Properties predicted by machine learning for known or invented materials.

ML-HSE06 + spin-orbit coupling predicts that the Ge₁₋ₓSnₓ (x = 0.0625)/ZnSe heterojunction on In₀.₀₆₂₅Ga₀.₉₃₇₅As(001) (remark: this method failed a lab check) has a valence band discontinuity ΔEv (positive if higher in the first layer) of 1.60 eV.
ML-HSE06 + spin-orbit coupling predicts that the GaSb/InₓGa₁₋ₓAs (x = 0.125) heterojunction on GaSb(001) (remark: this method failed a lab check) has a valence band discontinuity ΔEv (positive if higher in the first layer) of 0.25 eV.
ML-HSE06 + spin-orbit coupling predicts that the CdSe/In₀.₃₁₂₅Al₀.₆₈₇₅As₀.₆₈₇₅P₀.₃₁₂₅ heterojunction on InP(001) (remark: this method failed a lab check) has a valence band discontinuity ΔEv (positive if higher in the first layer) of -0.43 eV.
ML-HSE06 + spin-orbit coupling predicts that the InₓGa₁₋ₓP (x = 0.5625)/AlAs₁₋ₓPₓ (x = 0.9375) heterojunction on GaAs(001) (remark: this method failed a lab check) has a valence band discontinuity ΔEv (positive if higher in the first layer) of 0.40 eV.
ML-HSE06 + spin-orbit coupling gives GaSb/In0.4375Al0.5625As on In0.3125Al0.6875As0.75P0.25(001) (remark: this method failed a lab check) a valence band discontinuity ΔEv (positive if higher in the first layer) of 1.29 eV.
ML-HSE06 + spin-orbit coupling predicts that the HgₓMg₁₋ₓTe (x = 0.5)/CdTe heterojunction on CdTe(110) (remark: this method failed a lab check) has a valence band discontinuity ΔEv (positive if higher in the first layer) of -0.05 eV.
ML-HSE06 + spin-orbit coupling gives the CdₓMg₁₋ₓTe (x = 0.625)/ZnₓCd₁₋ₓTe (x = 0.4375) heterojunction on CdTe(001) (remark: this method failed a lab check) a valence band discontinuity ΔEv (positive if higher in the first layer) of -0.33 eV.
ML-HSE06 + spin-orbit coupling predicts that the InₓGa₁₋ₓAs (x = 0.0625)/GaAs₁₋ₓSbₓ (x = 0.4375) heterojunction on InP(001) (remark: this method failed a lab check) has a valence band discontinuity ΔEv (positive if higher in the first layer) of -0.20 eV.
ML-HSE06 + spin-orbit coupling predicts that In0.875Ga0.125As/Si on Si(001) (remark: this method failed a lab check) has a valence band discontinuity ΔEv (positive if higher in the first layer) of 0.78 eV.
ML-HSE06 + spin-orbit coupling predicts that the CdS₁₋ₓSeₓ (x = 0.8125)/In₀.₆₂₅Ga₀.₃₇₅As₀.₆₂₅Sb₀.₃₇₅ heterojunction on GaSb(001) (remark: this method failed a lab check) has a valence band discontinuity ΔEv (positive if higher in the first layer) of -1.18 eV.
ML-HSE06 + spin-orbit coupling gives the InP/InₓAl₁₋ₓAs (x = 0.625) heterojunction on ZnSe₀.₀₆₂₅Te₀.₉₃₇₅(001) (remark: this method failed a lab check) a valence band discontinuity ΔEv (positive if higher in the first layer) of -0.19 eV.
ML-HSE06 + spin-orbit coupling gives the Si₁₋ₓGeₓ (x = 0.4375)/AlAs₁₋ₓPₓ (x = 0.875) heterojunction on Si₀.₅Ge₀.₅(001) (remark: this method failed a lab check) a valence band discontinuity ΔEv (positive if higher in the first layer) of 1.00 eV.
ML-HSE06 + spin-orbit coupling gives the AlₓGa₁₋ₓN (x = 0.125)/In₀.₁₈₇₅Al₀.₆₈₇₅Ga₀.₁₂₅N heterojunction on GaN(0001) (remark: this method failed a lab check) a valence band discontinuity ΔEv (positive if higher in the first layer) of 0.15 eV.
ML-HSE06 + spin-orbit coupling gives the InP/AlₓGa₁₋ₓSb (x = 0.75) heterojunction on GaAs(001) (remark: this method failed a lab check) a valence band discontinuity ΔEv (positive if higher in the first layer) of -1.12 eV.
ML-HSE06 + spin-orbit coupling predicts that the InₓGa₁₋ₓAs (x = 0.8125)/InₓGa₁₋ₓP (x = 0.9375) heterojunction on InP(001) (remark: this method failed a lab check) has a valence band discontinuity ΔEv (positive if higher in the first layer) of 0.51 eV.
ML-HSE06 + spin-orbit coupling predicts that the Si₁₋ₓGeₓ (x = 0.34375)/Zn₀.₃₇₅Cd₀.₆₂₅S₀.₆₂₅Se₀.₃₇₅ heterojunction on Si₀.₂₅Ge₀.₇₅(001) (remark: this method failed a lab check) has a valence band discontinuity ΔEv (positive if higher in the first layer) of 1.17 eV.
ML-HSE06 + spin-orbit coupling predicts that the In₀.₃₁₂₅Ga₀.₆₈₇₅As₀.₆₈₇₅P₀.₃₁₂₅/In₀.₆₂₅Al₀.₀₆₂₅Ga₀.₃₁₂₅As₀.₆₂₅P₀.₃₇₅ heterojunction on GaAs(001) (remark: this method failed a lab check) has a valence band discontinuity ΔEv (positive if higher in the first layer) of -0.03 eV.
ML-HSE06 + spin-orbit coupling predicts that the ZnₓCd₁₋ₓS (x = 0.375)/GaAs heterojunction on Ge(110) (remark: this method failed a lab check) has a valence band discontinuity ΔEv (positive if higher in the first layer) of -1.49 eV.
ML-HSE06 + spin-orbit coupling gives the InAs/In₀.₁₂₅Al₀.₈₇₅As₀.₂₅P₀.₇₅ heterojunction on GaSb(001) (remark: this method failed a lab check) a valence band discontinuity ΔEv (positive if higher in the first layer) of 0.26 eV.
ML-HSE06 + spin-orbit coupling gives Si0.375Ge0.625/GaAs on Si0.25Ge0.75(001) (remark: this method failed a lab check) a valence band discontinuity ΔEv (positive if higher in the first layer) of 0.23 eV.
ML-HSE06 + spin-orbit coupling gives the In₀.₃₇₅Ga₀.₆₂₅As₀.₈₁₂₅Sb₀.₁₈₇₅/Cd₀.₆₂₅Mg₀.₃₇₅Se₀.₉₃₇₅Te₀.₀₆₂₅ heterojunction on GaSb(110) (remark: this method failed a lab check) a valence band discontinuity ΔEv (positive if higher in the first layer) of 1.31 eV.
ML-HSE06 + spin-orbit coupling predicts that Al0.125Ga0.875Sb/InAs0.75Sb0.25 on AlAs0.71Sb0.29(110) (remark: this method failed a lab check) has a valence band discontinuity ΔEv (positive if higher in the first layer) of 0.29 eV.
ML-HSE06 + spin-orbit coupling gives the In₀.₄₃₇₅Al₀.₃₇₅Ga₀.₁₈₇₅As₀.₈₇₅Sb₀.₁₂₅/In₀.₁₈₇₅Ga₀.₈₁₂₅As₀.₀₆₂₅Sb₀.₉₃₇₅ heterojunction on InSb(001) (remark: this method failed a lab check) a valence band discontinuity ΔEv (positive if higher in the first layer) of -0.30 eV.
ML-HSE06 + spin-orbit coupling predicts that the In₀.₀₆₂₅Al₀.₈₁₂₅Ga₀.₁₂₅As/Al₀.₆₂₅Ga₀.₃₇₅As₀.₃₇₅Sb₀.₆₂₅ heterojunction on In₀.₁₂₅Al₀.₈₇₅Sb(001) (remark: this method failed a lab check) has a valence band discontinuity ΔEv (positive if higher in the first layer) of -0.31 eV.
ML-HSE06 + spin-orbit coupling predicts that the AlAs/Si₁₋ₓSnₓ (x = 0.09375) heterojunction on Ge(110) (remark: this method failed a lab check) has a valence band discontinuity ΔEv (positive if higher in the first layer) of -0.68 eV.
ML-HSE06 + spin-orbit coupling predicts that the Al₀.₈₇₅Ga₀.₁₂₅As₀.₃₁₂₅P₀.₆₈₇₅/InₓAl₁₋ₓP (x = 0.5) heterojunction on In₀.₁₈₇₅Al₀.₈₁₂₅P(001) (remark: this method failed a lab check) has a valence band discontinuity ΔEv (positive if higher in the first layer) of -0.10 eV.
ML-HSE06 + spin-orbit coupling gives the In₀.₉₃₇₅Al₀.₀₆₂₅As₀.₈₇₅Sb₀.₁₂₅/AlₓGa₁₋ₓSb (x = 0.875) heterojunction on InP(001) (remark: this method failed a lab check) a valence band discontinuity ΔEv (positive if higher in the first layer) of -0.24 eV.
ML-HSE06 + spin-orbit coupling gives InAs0.6875Sb0.3125/Al0.4375Ga0.5625As on GaAs(110) (remark: this method failed a lab check) a valence band discontinuity ΔEv (positive if higher in the first layer) of 1.12 eV.
ML-HSE06 + spin-orbit coupling gives the CdTe/MgS₁₋ₓTeₓ (x = 0.9375) heterojunction on CdTe(001) (remark: this method failed a lab check) a valence band discontinuity ΔEv (positive if higher in the first layer) of 0.63 eV.
ML-HSE06 + spin-orbit coupling gives AlSb/In0.625Al0.375P0.6875Sb0.3125 on MgSe(110) (remark: this method failed a lab check) a valence band discontinuity ΔEv (positive if higher in the first layer) of 0.46 eV.
ML-HSE06 + spin-orbit coupling predicts that the InₓGa₁₋ₓSb (x = 0.0625)/In₀.₆₈₇₅Ga₀.₃₁₂₅As₀.₆₈₇₅Sb₀.₃₁₂₅ heterojunction on InP(110) (remark: this method failed a lab check) has a valence band discontinuity ΔEv (positive if higher in the first layer) of 0.41 eV.
ML-HSE06 + spin-orbit coupling predicts that In0.9375Ga0.0625As/In0.3125Ga0.6875As0.5625P0.4375 on ZnSe(001) (remark: this method failed a lab check) has a valence band discontinuity ΔEv (positive if higher in the first layer) of 0.46 eV.